Surrogate-model predictions

monoclinic HfO2 (P21/c), Cd_Hf-Ta_Hf associate | ML-predicted HSE06 hybrid DFT | pairing energy (positive = bound) for (Cd_Hf-Ta_Hf)^{-2} from Cd_Hf^{-2} + Ta_Hf^{0} 0.17 eV